* In0.5Ga0.5As–Al0.9375Ga0.0625As heterointerface grown on GaAs0.5Sb0.5(001): ML-HSE06+SOC (remark: this method failed a lab check) electron barrier from the first layer into the second 0.61 eV
* LiMg5B12 (P6/mmm), (10-13) surface: ML-DFT (r2SCAN) surface energy 1.90 J/m²
* amorphous W57Mg36Ni7 oxide: ML-r2SCAN+rVV10 (remark: a learned potential made the glass) density 5.48 g/cm³
* Au2AgZnMg3Ba4 (Pnma, #62): ML-DFT (r2SCAN) shear modulus 10.8 GPa
* MnF2(100) covered by NbSb2(20-1): ML-r2SCAN+rVV10 with HSE06 band edges (remark: this method failed a lab check) electron barrier 2.47 eV
* amorphous Hf50Mo38Zr12 oxide: ML-r2SCAN with HSE06's shift (remark: a learned potential made the glass; this method failed a lab check) predicted Tauc gap 4.01 eV
* YbEr2Se4 (Pnma, #62): ML-r2SCAN+rVV10 (remark: 4f levels left out) predicted band gap 0.04 eV
* Al2Zn2Sr (I4/mmm, #139): ML-DFT (r2SCAN) energy of formation -0.32 eV per atom
* Zr0.53La0.3Si0.17O1.85 glass: ML-r2SCAN+rVV10 (remark: a learned potential made the glass) density 5.29 g/cm³
* amorphous Ni75Ti25 oxynitride with 23% N: ML-r2SCAN with HSE06's shift (remark: a learned potential made the glass; this method failed a lab check) predicted Tauc gap 3.28 eV
* Cr(110) on La-ended La2SiO5(010) (X1 oxyorthosilicate structure): ML-r2SCAN+rVV10 with HSE06 band edges electron barrier 1.93 eV
* PdK2O3(10-1) surface (C2/m, #12): ML-r2SCAN+rVV10 surface energy 0.79 J/m²
* Ag2Sb3Te6 (C2/m, #12): ML-r2SCAN+rVV10, from the Fermi surface mean plasma frequency 3.47 eV
* IrTe2 contact to WSe2 monolayer: ML-r2SCAN+rVV10 unrelaxed work of separation 0.32 J/m²
* SiO2/HfO2 (amorphous, dipole layer: Ac oxide, cation dose: 3.6×10¹⁴/cm²): ML-DFT (r2SCAN) (remark: a learned potential made the glass; this method failed a lab check; the HfO2 is largely crystalline) threshold shift -0.599 V
* Sr0.5Pb0.5Zr0.5Sn0.5O3–AgTaO3 heterointerface grown on KTaO3(001): an ML model of a dielectric-dependent hybrid+SOC (remark: this method failed a lab check) hole barrier from the first layer into the second 0.14 eV
* Mo (Im-3m), dilute Ca solute: ML-DFT (r2SCAN) heat of solution from its element 2.86 eV
* Cr3Ta3N (Fd-3m, #227): ML-DFT (r2SCAN) plasma frequency 1.79 eV
* LiPuO2 (P21/c): ML-DFT (r2SCAN) hole mass 12.1 m_e
* HAsO2 (Cc): ML-hybrid DFT (HSE06) predicted band gap 5.22 eV
* OsNa2Br6 (P2_1/c, #14): ML-DFT (r2SCAN) electronic permittivity by r2SCAN 4.43
* BePbV2O8 (I-4m2): ML-DFT (r2SCAN) energy of formation -2.11 eV per atom
* Ag2NO3I (P2_12_12_1, #19): ML-DFT (r2SCAN) hole mass 2.84 m_e
* Bi2K4O5(010) surface (P-1, #2), from the bulk band edges: ML-DFT (r2SCAN) ionization potential 3.82 eV